Rough figures, taken from calculations and perturbed at random

crystal, case, functional, result
polar orthorhombic HfO2, La-on-Hf substitution as a nearest neighbour of the La-on-Hf substitution, approximate HSE06, position of the 0/-2 level above the VBM 0.83 eV
α-Al2O3, complex of the Hf-on-Al substitution and the Zn_Al substitutional defect at nearest-neighbour separation, approximate HSE06, transition level for +1/0 relative to the VBM 0.72 eV